1. SnHgGeO$_{5}$ (C2/c): ML-r²SCAN electron effective mass m* 0.25 m0
2. Nd$_{2}$O$_{2}$Se (P6$_{3}$/mmc): ML-r²SCAN electron effective mass m* 0.6 m0
3. Ga$_{4}$Sc$_{3}$SmN$_{8}$ (Cc): ML-r²SCAN electron effective mass m* 0.5 m0
4. Sr3In6Br8Cl4 (C2/m): ML-r2SCAN+rVV10 electron effective mass m* 0.7 m0
5. SiSe (Imma): ML-r2SCAN+rVV10 electron effective mass m* 0.3 m0
6. MgCdTe2 (R3m): ML-r2SCAN+rVV10 electron effective mass m* 0.15 m0
7. PaAgOS$_{2}$ (P4/mmm): ML-r²SCAN electron effective mass m* 3 m0
8. BiInPd$_{2}$Zr$_{2}$ (I-42d): ML-r²SCAN electron effective mass m* 0.7 m0
9. Cr$_{2}$Al$_{4}$Zn$_{3}$O$_{12}$ (C2/m): ML-r2SCAN+U electron effective mass m* 2.4 m0
10. CuBOS (Cc): ML-r²SCAN electron effective mass m* 0.6 m0
11. SnGeBr$_{2}$Cl$_{6}$ (C2/c): ML-r2SCAN+rVV10 electron effective mass m* 0.9 m0
12. SnRbSbTe$_{3}$ (P2$_{1}$/m): ML-r2SCAN+rVV10 electron effective mass m* 0.27 m0
13. Cu2IBr (C2/m): ML-r2SCAN+rVV10 electron effective mass m* 0.25 m0
14. IrCuS$_{2}$ (C2/m): ML-r²SCAN electron effective mass m* 0.4 m0
15. ordered Ga$_{0.5}$In$_{1.5}$O$_{3}$ (P-1): ML-r²SCAN electron effective mass m* 0.22 m0
16. Mn3Fe3W2O16 (P1): ML-r2SCAN+U electron effective mass m* 5 m0
17. NaAtO$_{2}$F$_{2}$ (Cmcm): ML-r²SCAN electron effective mass m* 1.3 m0
18. PtFe$_{4}$O$_{6}$ (R-3c): ML-r²SCAN electron effective mass m* 5 m0
19. GaSr$_{2}$SbTe$_{5}$ (Cmc2$_{1}$): ML-r2SCAN+rVV10 electron effective mass m* 0.22 m0
20. TiLaO$_{3}$ (R-3c): ML-r2SCAN+U electron effective mass m* 1.5 m0
21. Sn$_{3}$Cd$_{4}$Mg$_{2}$Ge$_{3}$P$_{12}$ (C2): ML-r²SCAN electron effective mass m* 0.13 m0
22. EuRbFr$_{2}$Cl$_{6}$ (Fm-3m): ML-r2SCAN+rVV10 electron effective mass m* 11 m0
23. Hg(O2)5 (Im-3): ML-r2SCAN+rVV10 electron effective mass m* 5 m0
24. RhBi$_{3}$O$_{6}$ (P2$_{1}$2$_{1}$2): ML-r²SCAN electron effective mass m* 0.8 m0
25. RuOF$_{2}$ (Cmmm): ML-r²SCAN electron effective mass m* 1.3 m0
26. K2Ba5P11 (P3m1): ML-r²SCAN electron effective mass m* 1.5 m0
27. AgCs$_{6}$Br$_{5}$ (C2/m): ML-r2SCAN+rVV10 electron effective mass m* 1.4 m0
28. V$_{2}$CdNa$_{4}$Se$_{6}$ (C2): ML-r²SCAN electron effective mass m* 8 m0
29. SbI$_{5}$Cl$_{6}$ (P-1): ML-r2SCAN+rVV10 electron effective mass m* 1.7 m0
30. VAl$_{2}$Br$_{8}$ (C2/c): ML-r2SCAN+U+rVV10 electron effective mass m* 12 m0
31. MnMg$_{2}$SrSe$_{4}$ (Cmcm): ML-r²SCAN electron effective mass m* 0.8 m0
32. WGaSrO$_{5}$ (C2/c): ML-r2SCAN+U electron effective mass m* 2.1 m0